MnRuIrSi(111) (space group F-43m)
functional: ML-RPBE
adsorption energy of O by RPBE: -0.14 eV

Sc2Re3Si(10-10) (space group P63/mmc)
functional: ML-RPBE
adsorption energy of CO by RPBE: -2.51 eV

Co2Sn(100) (space group I4/mcm)
functional: an ML model of the study of adsorption in HSE06+D4 (starting from r2SCAN's structures)
adsorption energy of H by HSE06+D4: -0.52 eV

ZnAl6Si2(001) (space group C2/m)
functional: ML-RPBE
adsorption energy of N by RPBE: -0.50 eV

Th3V4Si12Ru11(301) (space group C222)
functional: ML-r2SCAN meta-GGA
adsorption energy of CO by r2SCAN: -2.26 eV

Fr2Ag2ZrTe4(21-30) (space group P63mc)
functional: an ML model of the study of adsorption in HSE06 (starting from r2SCAN+rVV10's structures)
adsorption energy of O by HSE06: 1.09 eV

YPb2Bi(021) (space group Cmcm)
functional: an ML model of the study of adsorption in HSE06+D4 (starting from r2SCAN's structures)
adsorption energy of O by HSE06+D4: -0.84 eV

Ti8SiN2 (space group C2/m), (001) surface
functional: ML-RPBE
adsorption energy of Cl by RPBE: -2.73 eV